Machine-learning estimates, not calculations

crystal & theory & remark & result \\
\hline
Cmcm NbB(010) covered by I4/mmm TiAl$_3$(112) & ML-r²SCAN+rVV10 & - & separation work 3.96 J m-2 \\
Fm-3m TbTe(100) covered by I4/mcm Zr$_2$Si(101) & ML-r²SCAN+rVV10 & - & separation work 1.63 J m-2 \\
Fddd Sc$_2$S$_3$(001) covered by P6$_3$/mmc LiO(11-20) & ML-r²SCAN+rVV10 & - & separation work 1.31 J m-2 \\
Pm-3m MgAu(110) on Cmcm Hf3AlN(001) & ML-r²SCAN+rVV10 & - & separation work 2.34 J m-2 \\
VB(111)/Sr(111) interface & ML-r²SCAN+rVV10 & this method has passed no lab check, and failed one on pairs that react & ideal work of separation (W$_{sep}$) 2.06 J m-2 \\
F-43m HfPdSn(100) covered by Imma SiB$_3$(100) & ML-r²SCAN+rVV10 & - & separation work 3.28 J m-2 \\
Fm-3m LiI(100) covered by P2$_1$2$_1$2$_1$ As$_2$O$_5$(100) & ML-r²SCAN+rVV10 & - & separation work 1.29 J m-2 \\
Pm-3m MgPd(100) covered by P6$_3$/mmc Dy(0001) & ML-r²SCAN+rVV10 & - & separation work 3.42 J m-2 \\
R3m NiS(11-20) covered by C2/m TaSb$_2$(10-1) & ML-r²SCAN+rVV10 & - & separation work 0.85 J m-2 \\
P2$_1$3 CoSi(100) covered by C2/m CuAl(001) & ML-r²SCAN+rVV10 & - & separation work 2.85 J m-2 \\
Fm-3m Rb$_2$Se(111) covered by R-3 La$_4$Ti$_3$O$_{12}$(0001) & ML-r²SCAN+rVV10 & - & separation work 1.02 J m-2 \\
P-3m1 ZrTe$_2$(0001) covered by Pm-3m BaNbO$_3$(110) & ML-r²SCAN+rVV10 & - & separation work 0.58 J m-2 \\
P-3m1 Ti$_2$O(0001) covered by Pm-3n Nb$_3$Pt(110) & ML-r²SCAN+rVV10 & - & separation work 4.98 J m-2 \\
F-43m BeSe(110) covered by R-3m RbLuO$_2$(10-14) & ML-r²SCAN+rVV10 & - & separation work 0.45 J m-2 \\
Fm-3m Ni(110) covered by P4/mmm Ba$_2$Nb$_5$O$_9$(001) & ML-r²SCAN+rVV10 & - & separation work 2.03 J m-2 \\
Fm-3m TiC(100) on Cmcm BaZnOS(010) & ML-r²SCAN+rVV10 & this method failed a lab check: work of separation & separation work 0.43 J m-2 \\
P6$_3$/mmc Os(10-11) covered by P-62m Pd$_2$Ge(10-10) & ML-r²SCAN+rVV10 & - & separation work 4.19 J m-2 \\
P2$_1$3 RuSi(110) covered by P-4m2 Ga$_2$AsP(100) [zincblende (110)] & ML-r²SCAN+rVV10 & - & separation work 2 J m-2 \\
P-3m1 ThCu$_2$P$_2$(0001) covered by Pm-3m TbZn(110) & ML-r²SCAN+rVV10 & this method failed a lab check: work of separation & separation work 2.04 J m-2 \\
Cc Cu$_2$SiSe$_3$(010) covered by Pm-3m ScPd$_3$(110) & ML-r²SCAN+rVV10 & this method failed a lab check: work of separation & separation work 2.27 J m-2 \\
Cmce FeSi$_2$(110) covered by Fm-3m Ag(111) & ML-r²SCAN+rVV10 & this method failed a lab check: work of separation & separation work 2.28 J m-2 \\
I4/mmm TiH2(101) on F-43m SiC(111)A & ML-r²SCAN+rVV10 & this method failed a lab check: work of separation & separation work 3.07 J m-2 \\
TiSi(001)/Al(001) interface & ML-r²SCAN+rVV10 & this method has passed no lab check, and failed one on pairs that react & ideal work of separation (W$_{sep}$) 2.21 J m-2 \\
I41/amd Mo2N(100) on P-3m1 SrZn2As2(10-11) & ML-r²SCAN+rVV10 & this method failed a lab check: work of separation & separation work 1.47 J m-2 \\